Q: What does ML-r2SCAN with hybrid band edges give for Ba0.5Si0.5O1.09N0.27 on top of 4H-SiC (remark: a learned potential made the glass; this method failed a lab check)?
A: The electron barrier is 1.12 eV.

Task: estimate the ML-r2SCAN with hybrid band edges result for La0.5Si0.5O1.27N0.32 on top of WS2 monolayer (remark: a learned potential made the glass; this method failed a lab check).
Answer: electron barrier 2.79 eV

Q: What does ML-r2SCAN with hybrid band edges, after melting in r2SCAN give for Si0.6Ca0.4O1.6 on top of SiGe (remark: this method failed a lab check)?
A: The electron barrier is 2.86 eV.

Task: estimate the ML-r2SCAN with hybrid band edges result for Hf2Zn2O5 on top of GaN (remark: a learned potential made the glass; this method failed a lab check).
Answer: electron barrier 0.78 eV

Q: What does ML-r2SCAN with hybrid band edges give for Zn0.8Si0.2O1.2 on top of WSe2 monolayer (remark: a learned potential made the glass; this method failed a lab check)?
A: The electron barrier is 0.23 eV.

Task: estimate the ML-r2SCAN with hybrid band edges result for Ti0.5Ho0.5O1.27N0.32 on top of 4H-SiC (remark: a learned potential made the glass; this method failed a lab check; 4f levels left out).
Answer: electron barrier -0.47 eV

Task: estimate the ML-r2SCAN with hybrid band edges result for La0.7Si0.3O1.65 on top of InAlAs2 (remark: a learned potential made the glass; this method failed a lab check).
Answer: electron barrier 2.28 eV

Task: estimate the ML-r2SCAN with hybrid band edges result for BeO on top of Si (remark: a learned potential made the glass; this method failed a lab check).
Answer: electron barrier 2.99 eV

Task: estimate the ML-r2SCAN with hybrid band edges result for Y0.8Si0.2Se1.6 on top of GaN (remark: a learned potential made the glass; this method failed a lab check).
Answer: electron barrier 1.21 eV

Task: estimate the ML-r2SCAN with hybrid band edges result for TbO0.91N0.39 on top of InP (remark: a learned potential made the glass; this method failed a lab check; 4f levels left out).
Answer: electron barrier 1.59 eV

Q: What does ML-r2SCAN with hybrid band edges give for amorphous Ti0.9Hf0.1O2 on monolayer WS2 (remark: a learned potential made the glass; this method failed a lab check)?
A: The electron barrier is 0.08 eV.

Task: estimate the ML-r2SCAN with hybrid band edges result for B0.8Al0.2O1.5 on top of 4H-SiC (remark: a learned potential made the glass; this method failed a lab check).
Answer: electron barrier 2.98 eV

Task: estimate the ML-r2SCAN with hybrid band edges result for Ti0.8Be0.2O1.8 on top of GaN (remark: a learned potential made the glass; this method failed a lab check).
Answer: electron barrier 0.67 eV

Q: What does ML-r2SCAN with hybrid band edges give for SiS1.71P0.19 on top of MoS2 monolayer (remark: a learned potential made the glass; this method failed a lab check)?
A: The electron barrier is 1.87 eV.

Q: What does ML-r2SCAN with hybrid band edges give for SixZr1−xO2 (x = 0.8) on top of Si (remark: a learned potential made the glass; this method failed a lab check)?
A: The electron barrier is 2.59 eV.

Q: What does ML-r2SCAN with hybrid band edges give for SrO on top of GaAs (remark: a learned potential made the glass; this method failed a lab check)?
A: The electron barrier is 1.05 eV.

Task: estimate the ML-r2SCAN with hybrid band edges result for Be0.6Nd0.4O1.4 on top of 4H-SiC (remark: a learned potential made the glass; this method failed a lab check; 4f levels left out).
Answer: electron barrier 0.95 eV

Task: estimate the ML-r2SCAN with hybrid band edges result for Hf0.9Sr0.1O1.16N0.5 on top of InAlAs2 (remark: a learned potential made the glass; this method failed a lab check).
Answer: electron barrier 1.39 eV

Q: What does ML-r2SCAN with hybrid band edges give for SiTiTe4 on top of GaN (remark: a learned potential made the glass; this method failed a lab check)?
A: The electron barrier is 0.99 eV.

Q: What does ML-r2SCAN with hybrid band edges give for amorphous Nb2Si2O9 on InP (remark: a learned potential made the glass; this method failed a lab check)?
A: The electron barrier is 1.81 eV.

Q: What does ML-r2SCAN with hybrid band edges give for Si0.7Al0.3O1.85 on top of InGaP2 (remark: a learned potential made the glass; this method failed a lab check)?
A: The electron barrier is 3.68 eV.

Task: estimate the ML-r2SCAN with hybrid band edges result for Zr0.7Lu0.3O1.85 on top of SiGe (remark: a learned potential made the glass; this method failed a lab check).
Answer: electron barrier 1.81 eV

Q: What does ML-r2SCAN with hybrid band edges give for amorphous Sr0.9Si0.1O1.1 on monolayer MoS2 (remark: a learned potential made the glass; this method failed a lab check)?
A: The electron barrier is 3.16 eV.

Q: What does ML-r2SCAN with hybrid band edges give for Be0.8Ti0.2O1.03N0.11 on top of WSe2 monolayer (remark: a learned potential made the glass; this method failed a lab check)?
A: The electron barrier is 1.27 eV.